Machine-learning estimates, not calculations

At the estimated r2SCAN+rVV10 level, the monoclinic MoO2 (010)/monoclinic NbTe2 (20-1) interface shows a work per unit area to separate the interface into two free surfaces of 0.33 J m-2. At the estimated r2SCAN+rVV10 level, the cubic AlAs (110)/cubic K2SiF6 (111) interface shows a work per unit area to separate the interface into two free surfaces of 0.18 J m-2. At the estimated r2SCAN+rVV10 level, Au (111)/aluminium diboride-structured YB2 (10−11) (remark: this method has passed no lab check, and failed one on pairs that react) shows a reversible work per unit area to separate the interface into two free surfaces of 2.62 J m-2. At the estimated r2SCAN+rVV10 level, the trigonal Sb2Te (0001)/rhombohedral RbLuO2 (10-14) interface (remark: this method failed a lab check: work of separation) shows a work per unit area to separate the interface into two free surfaces of 0.37 J m-2.